Machine-learning estimates, not calculations

{"formula": "zinc telluride", "case": "N-S pair (N(Te)–S(Te))", "xc": "surrogate HSE06", "complex binding energy for (N(Te)–S(Te))⁻ formed from N(Te)⁻ + S(Te)⁰ (positive = bound) [eV]": 0.04}
{"formula": "titanium(IV) carbide", "sg": "Fm3̄m", "case": "migration of the P(C)–V(C) pair, rock-salt", "xc": "ML-predicted r²SCAN", "migration barrier [eV]": 4.28}
{"formula": "zinc monoselenide", "case": "migration of the P(Zn)–V(Zn) pair, q=+1", "xc": "estimated r²SCAN", "migration barrier [eV]": 2.23}
{"formula": "C-type yttrium sesquioxide", "case": "Ag-Ca pair (Ag(Y)–Ca(Y))", "xc": "ML-predicted HSE06", "remark": "shallow levels aren't counted", "E(+/0) - E_VBM [eV]": 0.5}